# Surrogate-model predictions (not simulated directly)

ML-r2SCAN gives triclinic C12H9Cl3INO (space group No. 2) (remark: without LO-TO splitting) a highest-frequency Γ mode without LO–TO splitting of 3115 cm⁻¹.